Learned estimates of DFT results for possibly hypothetical materials (not simulated directly).

## trigonal NiIn2Se4 (space group P-3m1, No. 164)
ML-r2SCAN+rVV10 and PBEsol+U results
integrated molar absorption coefficient of the strongest IR band: 460 km/mol